Surrogate-model predictions

compound	space group	case	functional	remark	result
HfZrO4	Pc	Sb_Zr-V_Hf pair, an ordered alloy	estimated HSE06	shallow levels aren't counted	+1/0 level, VBM-referenced 1.4 eV
diamond cubic Si	Fd-3m	Be_Si-Cr_i pair	ML-estimated HSE06	-	binding energy (positive if they attract) (between neutral defects) 2.73 eV
C	Fd-3m	In on C's site next to S on C's site	ML-predicted HSE06	shallow levels aren't counted	position of the 0/-1 level above the VBM 4.26 eV
zinc-blende GaAs	F-43m	Cl on As's site next to interstitial Mn	ML-predicted HSE06	-	association energy for Cl_As(0) + Mn_i(0) → Cl_As–Mn_i(0) 0.75 eV
2H-WS2	P63/mmc	Ta_W-Be_i complex	ML-predicted HSE06	-	binding energy (positive if they attract) (Fermi level at the conduction band's bottom) 0.11 eV
zinc-blende BAs	-	Mg-on-B substitution as a nearest neighbour of one Fe atom in an interstitial position	surrogate HSE06	shallow levels aren't counted	position of the 0/-1 level above the VBM 1.5 eV
monoclinic HfO2	-	nearest-neighbor pair of interstitial N and a Mn atom at an interstitial site	ML-predicted HSE06	-	equilibrium binding energy at mid-gap 1.45 eV
β-Si3N4	-	vacant N site with one Sn atom in place of a host Si atom as its nearest neighbour	ML-estimated HSE06	shallow levels aren't counted	charge transition level (+1/0) below the conduction band minimum 3.22 eV